Estimates for ideal, clean interfaces

Within ML-predicted r2SCAN+rVV10, tetragonal TiGa<sub>3</sub>(101) on a fluorite-type PtIn<sub>2</sub>(111) substrate is found to have a work of interfacial separation of 1.88 J/m^2.
Within ML-predicted r2SCAN+rVV10, a LaCrO₃(100)/MgF₂(110) stack is found to have a work of interfacial separation of 0.86 J/m^2.
Within ML-predicted r2SCAN+rVV10, hexagonal LaBr<sub>3</sub>(10-10) on a rhombohedral RbPrSe<sub>2</sub>(0001) substrate is found to have a work of interfacial separation of 0.4 J/m^2.
pyrite-type PtAs<sub>2</sub>(100) on an orthorhombic SrHfO<sub>3</sub>(010) substrate was studied in ML-predicted r2SCAN+rVV10, where its work of interfacial separation equals 0.98 J/m^2.
cubic V<sub>3</sub>Sb(111) on a hexagonal WSe<sub>2</sub>(0001) substrate was studied in ML-predicted r2SCAN+rVV10 (remark: this method failed a lab check: work of separation), where its work of interfacial separation equals 1.17 J/m^2.
Within ML-predicted r2SCAN+rVV10, P6/mmm NbAu2(10-10) on Fddd RuGa2(111) (remark: this method failed a lab check: work of separation) is found to have a work of interfacial separation of 3.54 J/m^2.
Within ML-predicted r2SCAN+rVV10, monoclinic Ni<sub>3</sub>Sn<sub>4</sub>(100) on a rhombohedral NaTlO<sub>2</sub>(10-14) substrate (remark: this method failed a lab check: work of separation) is found to have a work of interfacial separation of 1.47 J/m^2.
tetragonal Zr<sub>2</sub>Si(101) on an orthorhombic PdSi(101) substrate was studied in ML-predicted r2SCAN+rVV10, where its work of interfacial separation equals 3.29 J/m^2.
Within ML-predicted r2SCAN+rVV10, tetragonal LaCuOS(001) on a tetragonal HfO<sub>2</sub>(100) substrate is found to have a work of interfacial separation of 1.1 J/m^2.
Within ML-predicted r2SCAN+rVV10, orthorhombic IrGe(001) on a chalcopyrite MgGeP<sub>2</sub>(100) substrate (remark: this method failed a lab check: work of separation) is found to have a work of interfacial separation of 1.97 J/m^2.
Within ML-predicted r2SCAN+rVV10, Pnma Ni3B(010) on Pnma ScAlO3(110) (remark: this method failed a lab check: work of separation) is found to have a work of interfacial separation of 1.84 J/m^2.
Cu<sub>3</sub>Au(111)/Mo<sub>2</sub>C(110) was studied in ML-predicted r2SCAN+rVV10 (remark: this method has passed no lab check, and failed one on pairs that react), where its work of separation (WoS) equals 3.27 J/m^2.
cubic DyH<sub>2</sub>(110) on a TiSi<sub>2</sub>(021) (Cmcm) substrate was studied in ML-predicted r2SCAN+rVV10, where its work of interfacial separation equals 1.88 J/m^2.
Within ML-predicted r2SCAN+rVV10, Fm-3m Ar(110) on Fd-3m C(100) is found to have a work of interfacial separation of 0.44 J/m^2.